crystal	space group	system	method	remark	result
Sr2ZnWO6	I4/m	(001) surface	ML-r²SCAN+U	-	surface formation energy 1.22 J/m^2
Lu₄Nb₃Se₄S₅	P3, trigonal	-	ML-r²SCAN+rVV10	-	estimated band gap 0.12 eV
Er₂MgSe₄ spinel	-	Se vacancy defect (VSe)	ML-r²SCAN+rVV10 with HSE06 band edges	further charges may be stable; 4f levels left out	(0/+) level relative to the valence band maximum 2.06 eV
Zr₃AlC₂	P6₃/mmc, hexagonal	neutral Al vacancy defect (VAl), μ_Al at the Al-rich limit	ML-r2SCAN meta-GGA	-	energy of formation 2.54 eV
La3IrCu2Sc3	P-62m	-	ML-r2SCAN meta-GGA	-	bulk resistivity at room temperature 153 μΩ-cm
BaSi on BeTe(001)	-	-	ML-r²SCAN with HSE06 band edges	this method failed a lab check	electron barrier height 1.26 eV
TiBe₆TeAsPd₅	P4/mmm, tetragonal	-	ML-HSE06 hybrid DFT	-	estimated band gap 0.00 eV
Cs₂PuI₂Cl₂	R-3m, rhombohedral	-	ML-r²SCAN+rVV10	-	estimated band gap 0.00 eV
LaCrC	P4/nmm	Cr migration by the interstitial mechanism, path: the easiest	ML-r²SCAN on a learned potential's paths	-	migration barrier 0.94 eV
YRh₅/H-terminated diamond (111) contact	-	-	ML-r2SCAN meta-GGA	-	interface energy 0.07 J/m^2
Sr3La4Ge9Se20	Pmm2	La on Se's site, in the growth that favours it most	ML-r²SCAN+rVV10 with HSE06 band edges	further charges may be stable	formation energy ΔE_f with the Fermi level at the center of the bandgap 3.14 eV
CuPd(110) on CaTiO3(001) (orthorhombic perovskite structure)	-	-	ML-r²SCAN+rVV10 with HSE06 band edges	-	electron barrier height 0.56 eV
FeRhGaZn	I-4m2	-	ML-HSE06 hybrid DFT	-	estimated band gap 0.00 eV
TlRh₂AuN₄	P2₁, monoclinic	-	ML-r2SCAN meta-GGA	-	electronic contribution to the dielectric constant from r2SCAN 16.9
ScSn2 on AlGaAs2(110)	-	-	ML-r2SCAN meta-GGA	-	interface energy 0.19 J/m^2
Rb₃YSc₂Te₆	C2/m, monoclinic	-	ML-HSE06 hybrid DFT	-	estimated band gap 1.76 eV
Fm-3m Xe(100) on Pm-3m BaSnO3(110), fit 4	-	-	ML-r²SCAN+rVV10 with HSE06 band edges	-	valence band offset E_v(Xe) − E_v(BaSnO₃) -0.55 eV
RuO₂ (110)–1L-Bi₂Se₃ interface	-	-	ML-r²SCAN+rVV10 with HSE06 band edges	this method failed a lab check	electron barrier height -0.09 eV
CrTe₅Al₆	Cmmm, orthorhombic	-	ML-r2SCAN meta-GGA	-	shear modulus μ 24.3 GPa
film of BaBr₂ (001) on RuAl₂ (001)	-	-	ML-r²SCAN+rVV10	this method failed a lab check	separation work 0.55 J/m^2
Zr₃In₂Al	P4/mmm, tetragonal	-	ML-DFT (PBEsol)	-	bulk resistivity at room temperature 19.3 μΩ-cm
KBa₁₀SnSbN₁₆	C2/m, monoclinic	N vacancy defect (VN)	ML-HSE06 hybrid DFT	further charges may be stable	(0/+) level relative to the valence band maximum 1.26 eV
CuRhS2	P21/m	Br on S's site, in the growth that favours it most	ML-r²SCAN with HSE06 band edges	further charges may be stable	formation energy ΔE_f with the Fermi level at the center of the bandgap 1.39 eV
glassy La₂₁.₄Si₈.₉Ti₆.₆O₆₃.₁	-	-	ML-r2SCAN meta-GGA	a learned potential made the glass	energy of formation (E_form) -3.45 eV atom⁻¹